Estimated by a model fitted to DFT

With estimated hybrid DFT (HSE06), we obtain for an Al-for-Zn substitution paired with Li at an interstitial site in ZnO a binding energy for neutral pair from neutral constituents (positive if bound) of -0.59 eV.